Properties predicted by machine learning for real and hypothetical materials (not first-principles results)

Crystal	Space group	Method	Plasma frequency [eV]
SrTi3Cu	P21/m	ML-DFT (r2SCAN)	1.83